At the ML-r²SCAN+rVV10 with HSE06 band edges level, monolayer SnSe2 on NiSi2(110) (remark: this method failed a lab check) shows an n-type Schottky barrier height of 0.12 eV.

According to ML-r²SCAN+rVV10 with HSE06 band edges, single-layer arsenene contacted by W(100) (remark: this method failed a lab check) has an n-type Schottky barrier height of 1.16 eV.

At the ML-r²SCAN with HSE06 band edges level, Al_Gd in Ca2GdTaO6 double perovskite (Δμ at the growth limit of lowest defect ΔH_f) (remark: further charges may be stable) shows a defect formation enthalpy with the Fermi energy at midgap of 1.10 eV.

According to an ML model of a dielectric-dependent hybrid + SOC, CaHf0.25Sn0.75O3/Ba0.5Sr0.5ZrO3 on PbHf0.75Sn0.25O3(001) (remark: this method failed a lab check) has an electron barrier from CaHf0.25Sn0.75O3 into Ba0.5Sr0.5ZrO3 of 0.54 eV.

At the ML-r²SCAN+rVV10 with HSE06 band edges level, ZnSb(001) (Pbca) grown on CaIn2P2(0001) (P6_3/mmc) shows a hole barrier from ZnSb into CaIn2P2 of -0.10 eV.

At the ML-DFT-r2SCAN level, Pr3Fe6Pd4Pt2 (P-4m2) shows a bulk modulus K of 122 GPa.

According to ML-r²SCAN+rVV10 with HSE06 band edges, P4/mmm MnPd(110) on I-42d SiO2(101) (remark: this method failed a lab check) has an n-type Schottky barrier height of 3.40 eV.

At the ML-DFT-r2SCAN level, Nd2ZrO5 (Pnma) shows an electronic contribution to the dielectric constant from r2SCAN of 4.34.